Estimates, from a fitted model

For each compound: ML-estimated formation enthalpy per atom [eV per atom]; ML-estimated bulk modulus [gigapascals]; ML-estimated thermal conductivity [W/(m K)]; ML-estimated indentation hardness [gigapascals]; ML-estimated Debye temperature [kelvins]
Ti4Yb2Sr6O17 = -3.54 152 3.04 9.2 489
Ho3Se11 = -1.18 41.9 6.2 1.67 197
Al2Zr3La6Se6S12 = -2.02 69 0.99 3.23 273
ZnSi = 0.01 78 18.4 5.2 408
FeI3 (iron(III) iodide) = -0.30 12.8 1.11 0.91 120
Ag8SiSe6 = -0.23 48.0 0.247 0.99 151
BiS0.81Se0.19I = -0.39 24.1 0.62 0.77 134
Hf2Cr3Te6 = -0.64 45.7 1.29 2.43 199
KSbTeI2 = -0.71 16.2 0.412 0.488 127
Ga3Y = -0.59 73 41.8 2.03 278
Co2TiSb = -0.46 167 17.0 8.0 364
ScGd3O6 = -3.85 145 4.46 8.7 415
ZnCo2GeSe4 = -0.43 53 2.78 3.04 239
ScI3 (scandium iodide) = -1.40 13.9 1.24 1.03 134
CsBrO2F2 = -1.19 12.9 0.61 0.86 155
Fe1.07S0.03Te0.97 = -0.15 34.6 2.64 1.87 194
Cs2S4Se2Sr5 = -2.14 35.9 1.42 1.49 224
Zn2S = -0.54 57 2.91 1.33 295
Pt2Mn2HfF16 = -2.42 24.3 1.59 2.85 235
ZrMo2H4O10 = -1.96 38.7 2.08 2.90 324
W6Al10In2Eu = -0.18 146 8.2 7.0 352
LaBaB3O7 = -3.15 80 2.45 6.5 394
SrS3O10 = -1.83 29.5 1.38 1.95 294
TaMg = 0.10 94 29.9 2.47 298
RuTb2S5 = -1.66 95 2.02 4.68 314
BiNa3Se3 = -0.93 24.1 0.67 0.93 190
Cs3N = -0.11 10.3 0.77 0.68 86.5
H4S4 = -0.12 7.8 2.67 0.64 220
Fe2TiBr8 (Pnnm) = -0.99 12.3 0.85 1.08 140
Ga6YbHO10 = -2.34 160 4.60 10.6 473
Lu5Pb3 = -0.62 65 5.9 2.42 185
AlKNa2CO5 = -2.35 55 1.56 3.32 455